A fitted model's guesses for materials that may not exist:

Calculations on a (01-1) slab of CuRbTe3 (No. 2) with ML-r2SCAN meta-GGA yield a surface formation energy of 0.15 J/m^2.
Calculations on a (10-12) slab of ZnMg2As2 (No. 156) with ML-r²SCAN+rVV10 yield a surface formation energy of 0.78 J/m^2.
With ML-r2SCAN meta-GGA, we obtain for the (10-14) surface of Cd9Al14GeS32 (R3m) a surface formation energy of 0.52 J/m^2.
Calculations on a (331) slab of PdIn2 (No. 227) with ML-r2SCAN meta-GGA yield a surface formation energy of 0.80 J/m^2.
With ML-DFT (PBEsol), we obtain for a (010) slab of Pt5BaGe (No. 6) a surface formation energy of 1.29 J/m^2.
Calculations on a (01-18) slab of Hf2B2C (No. 166) with ML-r2SCAN meta-GGA yield a surface formation energy of 2.90 J/m^2.
With ML-r²SCAN+D4, we obtain for a (001) slab of Pd4RhZr (No. 31) a surface formation energy of 1.86 J/m^2.
Calculations on a (210) slab of NaRb2CsGe2Si2 (No. 62) with ML-r2SCAN meta-GGA yield a surface formation energy of 0.27 J/m^2.
Calculations on a (11-20) slab of NiSr3O4 (No. 167) with ML-r2SCAN meta-GGA yield a surface formation energy of 0.84 J/m^2.
With ML-r2SCAN meta-GGA, we obtain for a (101) slab of Ta4TiBa3O15 (No. 7) a surface formation energy of 1.12 J/m^2.
Calculations on a (10-1) slab of Ga2YTlSe6 (No. 4) with ML-r²SCAN+rVV10 yield a surface formation energy of 0.40 J/m^2.
With ML-r2SCAN meta-GGA, we obtain for the (10-1) surface of PuBN2 (P21/m) a surface formation energy of 1.28 J/m^2.
With ML-r²SCAN+rVV10, we obtain for a (10-10) slab of MgCs6S4 (No. 186) a surface formation energy of 0.27 J/m^2.
With ML-r2SCAN meta-GGA, we obtain for a (110) slab of MoAl2O6 (No. 136) a surface formation energy of 0.82 J/m^2.
With ML-r²SCAN+rVV10, we obtain for the (10-12) surface of Cs3Bi2I6F3 (P-3m1) a surface formation energy of 0.18 J/m^2.
With ML-r2SCAN meta-GGA, we obtain for the (02-21) surface of Li2(BH4)(NH2) (R-3) a surface formation energy of 0.20 J/m^2.